Q: What does ML-hybrid DFT (HSE06) give for Mn3Cr3Sb2O16 (Cm, #8)?
A: The electronic polarisability is 38 Å³ per formula unit.

Q: What does ML-DFT (r2SCAN) give for SrCuF4 (I4/mcm, #140)?
A: The electronic polarisability is 6.0 Å³ per formula unit.

Q: What does ML-hybrid DFT (HSE06) give for RaBa(O2)2 (C2/m, #12)?
A: The electronic polarisability is 10 Å³ per formula unit.

Q: What does ML-r2SCAN and r2SCAN+rVV10 give for AgAl3P2Se2 (Pna21, #33)?
A: The electronic polarisability is 28 Å³ per formula unit.

Task: estimate the ML-hybrid DFT (HSE06) result for Tl3TaTe4 (I-43m).
Answer: electronic polarisability 50 Å³ per formula unit

Q: What does ML-DFT (r2SCAN) give for NdAlTiO5 (Pbam, #55)?
A: The electronic polarisability is 11 Å³ per formula unit.

Q: What does ML-DFT (r2SCAN) give for Ba2La2ZnMo2O12 (R-3, #148)?
A: The electronic polarisability is 34 Å³ per formula unit.

Task: estimate the ML-DFT (r2SCAN) result for Cd2AlTaO6 (P-4).
Answer: electronic polarisability 15 Å³ per formula unit

Task: estimate the ML-hybrid DFT (HSE06) result for HoWN3 (R3c, #161).
Answer: electronic polarisability 11 Å³ per formula unit

Task: estimate the ML-hybrid DFT (HSE06) result for Mg2MoO4(SeO3) (P21, #4).
Answer: electronic polarisability 14 Å³ per formula unit

Q: What does ML-hybrid DFT (HSE06) give for Sc3Si6N11 (P4bm, #100)?
A: The electronic polarisability is 30 Å³ per formula unit.

Task: estimate the ML-DFT (r2SCAN) result for LiGd3In3OsO12 (P21).
Answer: electronic polarisability 32 Å³ per formula unit

Q: What does ML-DFT (r2SCAN) give for kuksite (Pb3Zn3(TeO6)(PO4)2)?
A: The electronic polarisability is 36 Å³ per formula unit.

Q: What does ML-hybrid DFT (HSE06) give for Zn2Ge3O8 (P63mc, #186)?
A: The electronic polarisability is 15 Å³ per formula unit.

Q: What does ML-DFT (r2SCAN) give for PmMg21NbZn3O28 (Cmc21, #36)?
A: The electronic polarisability is 49 Å³ per formula unit.

Q: What does ML-hybrid DFT (HSE06) give for PrTiSbO6 (P-31c, #163)?
A: The electronic polarisability is 14 Å³ per formula unit.

Q: What does ML-hybrid DFT (HSE06) give for Be5SeTe4 (R3m, #160)?
A: The electronic polarisability is 32 Å³ per formula unit.

Task: estimate the ML-hybrid DFT (HSE06) result for Be3AlPON4 (P-1, #2).
Answer: electronic polarisability 10 Å³ per formula unit

Q: What does ML-hybrid DFT (HSE06) give for MnGa2SeS3 (P1, #1)?
A: The electronic polarisability is 22 Å³ per formula unit.

Task: estimate the ML-r2SCAN and r2SCAN+rVV10 result for AgAlTeSe (Cc, #9).
Answer: electronic polarisability 17 Å³ per formula unit

Task: estimate the ML-DFT (r2SCAN) result for CaZn3(CO3)4 (R32, #155).
Answer: electronic polarisability 20 Å³ per formula unit

Task: estimate the ML-DFT (r2SCAN) result for Cd2SeI2 (I-4m2).
Answer: electronic polarisability 25 Å³ per formula unit

Q: What does ML-DFT (r2SCAN) give for NiGeO3 (P-31m, #162)?
A: The electronic polarisability is 6.1 Å³ per formula unit.

Q: What does ML-hybrid DFT (HSE06) give for BaBi2W2Se2O12 (P-1, #2)?
A: The electronic polarisability is 36 Å³ per formula unit.

Task: estimate the ML-hybrid DFT (HSE06) result for AgPTe3F6 (C2/m, #12).
Answer: electronic polarisability 25 Å³ per formula unit

Task: estimate the ML-hybrid DFT (HSE06) result for BaSrCa2Sb2O (I4mm).
Answer: electronic polarisability 33 Å³ per formula unit

Task: estimate the ML-DFT (r2SCAN) result for NaSiCa6 (Cmce, #64).
Answer: electronic polarisability 37 Å³ per formula unit

Task: estimate the ML-hybrid DFT (HSE06) result for Ba2GeO4 (P31, #144).
Answer: electronic polarisability 13 Å³ per formula unit

Q: What does ML-DFT (r2SCAN) give for AgMg2InO4 (I-42m, #121)?
A: The electronic polarisability is 13 Å³ per formula unit.

Q: What does ML-r2SCAN and r2SCAN+rVV10 give for Cs7NaPd4Se8 (P1, #1)?
A: The electronic polarisability is 78 Å³ per formula unit.

Q: What does ML-hybrid DFT (HSE06) give for ErTaO4 (Cmc21, #36)?
A: The electronic polarisability is 9 Å³ per formula unit.

Q: What does ML-r2SCAN+U and HSE06 give for Gd10HfV3O24 (P-4, #81)?
A: The electronic polarisability is 59 Å³ per formula unit.